{"formula": "rhombohedral PrAg₃Te₃", "sg": "R3̄", "xc": "ML-r2SCAN meta-GGA", "effective hole mass [m_e]": 0.5}